# ML estimates for real and hypothetical materials (not simulated directly)

[ML-HSE06] BiMnTeO in R3m: estimated bandgap energy = 0.00 eV
[ML-HSE06] KOF·F2O in P2_1/c: estimated bandgap energy = 4.32 eV